Task: estimate the ML-HSE06 result for a (101)-oriented Sr2Ta2O7 surface [P21/c, no. 14] (from the bulk band edges).
Answer: ionization potential 6.38 eV

Task: estimate the ML-HSE06 result for a (110)-oriented AlB3O6 surface [Pnma, no. 62] (from the bulk band edges).
Answer: ionization potential 9.45 eV